1. Cu2PuBr8 (space group P-1): ML-r2SCAN+rVV10 shifted to the HSE06 gap absorption threshold for vertical transitions at α = 10 μm⁻¹ 1.89 eV